# Neural-network predictions for materials that may not exist

formula & symmetry & theory & localised surface plasmon Q factor (−ε$_{1}$/ε$_{2}$) for 633 nm light \\
\hline
Ge$_{3}$La$_{2}$Pb & P$\bar{6}$m2, No. 187 & ML-r²SCAN & 0.18 \\
Mg$_{2}$Ni$_{5}$Si & Pbam, No. 55 & ML-r²SCAN & 0.60 \\
Y2ScCu3Zn4 & P-1 & ML-r²SCAN & 0.85 \\
AuInMo$_{9}$TcTi$_{6}$ & P3m1, No. 156 & ML-r²SCAN & 0.09 \\
Ag$_{3}$Ir$_{6}$Ni$_{4}$Pt$_{3}$ & P$\bar{6}$2m, No. 189 & ML-r²SCAN & 0.58 \\
GaSc$_{2}$Sn & P2$_{1}$/m, No. 11 & ML-r²SCAN & 0.00 \\
YScPd4 & F-43m & ML-r²SCAN & 0.17 \\
Cu$_{2}$Ge$_{3}$Nd$_{2}$Si$_{3}$Sr$_{2}$ & R3m, No. 160 & ML-r²SCAN & 0.01 \\
Zn4PtRh3Au4 & P4/mmm & ML-r²SCAN & 0.40 \\
CrCuIr$_{6}$ & P4/mmm, No. 123 & ML-r²SCAN & 0.42 \\
Ca$_{4}$MgTi & F$\bar{4}$3m, No. 216 & ML-r²SCAN & 0.95 \\
Pd$_{4}$W$_{3}$Zn$_{2}$ & P$\bar{3}$m1, No. 164 & ML-r²SCAN & 0.21 \\